ML-r2SCAN+rVV10 predicts that BaAs4O4 [#140] has a bulk modulus of 35.0 GPa.
ML-r2SCAN+U+rVV10 gives V6Si2NiWO21 [P-1] a bulk modulus of 138 GPa.